Surrogate-model predictions for possibly hypothetical materials (not first-principles results).

CoSrIO₆ (P312) / ML-r²SCAN + spin-orbit coupling / conduction spin splitting 10.7 meV
AgK₅TeBr₃Cl₇ (P312) / ML-r²SCAN + spin-orbit coupling / conduction spin splitting 14.6 meV
C12H11IN2O2 (P-1) / ML-r²SCAN + spin-orbit coupling / conduction spin splitting 0.0 meV
SO₃ (Im-3) / ML-r²SCAN + spin-orbit coupling / conduction spin splitting 0.0 meV
Cs2LiAlAs2 (Cmce) / ML-r²SCAN + spin-orbit coupling / conduction spin splitting 0.0 meV
K₂CaGeSe₄ (P6₂22) / ML-r²SCAN + spin-orbit coupling / conduction spin splitting 0.0 meV
K3Na2InBr6 (C2/m) / ML-r²SCAN + spin-orbit coupling / conduction spin splitting 0.0 meV
Ag₂SiO₃ (P2₁/m) / ML-r²SCAN + spin-orbit coupling / conduction spin splitting 0.0 meV
KNaCeH6 (P-31c) / ML-r²SCAN + spin-orbit coupling / conduction spin splitting 0.0 meV
N₁₀H₂₀Br₈S₄ (P-1) / ML-r²SCAN + spin-orbit coupling / conduction spin splitting 0.0 meV
Ta₆Ca₄O₁₉ (I23) / ML-r²SCAN + spin-orbit coupling / conduction spin splitting 0.0 meV
C₃₆H₃₈N₄O₂ (C2) / ML-r²SCAN + spin-orbit coupling / conduction spin splitting 0.0 meV
LaYF6 (Pm) / ML-r²SCAN + spin-orbit coupling / conduction spin splitting 9.7 meV
Ag₆Th₃Li₁₂Na₂S₁₆ (I-42m) / ML-r²SCAN + spin-orbit coupling / conduction spin splitting 0.0 meV
Cd₃K₄H₁₀ (I4/mmm) / ML-r²SCAN + spin-orbit coupling / conduction spin splitting 0.0 meV
Ba2CeCdS5 (Cmc21) / ML-r²SCAN + spin-orbit coupling / conduction spin splitting 2.3 meV